Surrogate-model predictions

Within surrogate HSE06, a single N interstitial directly beside In substituting for Al in w-AlN is found to have a binding energy (attraction positive) for In_Al(0) + N_i(-1) → In_Al–N_i(-1) of -0.08 eV.
An interstitial Ni atom directly beside a single Sn atom replacing Zr in baddeleyite (ZrO2) was studied in ML-predicted HSE06, where its binding energy with the Fermi level at the host's own trapped hole's level equals 0.07 eV.
The 0 state of W_Zn + V_Zn complex in ZnSe (zinc-blende) was studied in ML-estimated r2SCAN, where its hopping barrier for long-range diffusion equals 1.95 eV.
The F_i-N_i pair in ferroelectric orthorhombic HfO2 was studied in ML-predicted HSE06, where its binding energy when E_F lies at the host's own trapped hole's level equals -0.26 eV.
Within estimated HSE06, the first-neighbour pair formed by Hf occupying one Ga site and Cd occupying one Ga site in InGaZnO4 (space group P2/m) (an ordered alloy) is found to have a Fermi-level-dependent binding energy at the conduction band's bottom of 0.51 eV.
Within ML-estimated HSE06, F on O's site next to interstitial K in quartz (SiO2) (space group P3221) (remark: shallow levels aren't counted) is found to have a +2/0 level relative to the VBM of 3.86 eV.
I substituting for O paired with the Sc-on-Hf substitution at nearest-neighbour distance in HfZrO4 (space group Pc) (an ordered alloy) was studied in surrogate HSE06, where its binding energy for I_O(+3) + Sc_Hf(+1) → I_O–Sc_Hf(+4) equals 1.77 eV.
A K interstitial beside Al substituting for C in C (space group Fd-3m) was studied in surrogate HSE06, where its binding energy of the neutral pair equals 5.68 eV.
Substitutional Sc on the C site as a nearest neighbour of the B-on-C substitution in 3C-SiC was studied in ML-HSE06 (remark: shallow levels aren't counted), where its charge transition level (0/-1) below the conduction band minimum equals 0.53 eV.
Within ML-HSE06, a complex of the Na interstitial and Fe at a site normally held by In at nearest-neighbour separation in zinc-blende InP is found to have a binding energy (positive if they attract) (between neutral defects) of 1.14 eV.
Within ML-predicted HSE06, interstitial H as a nearest neighbour of the C-on-In substitution in bixbyite In2O3 is found to have a binding energy evaluated at mid-gap of 1.14 eV.
Ca on La's site next to Cl on O's site in rhombohedral LaAlO3 was studied in ML-predicted HSE06, where its binding energy for E_F pinned at mid-gap equals 0.49 eV.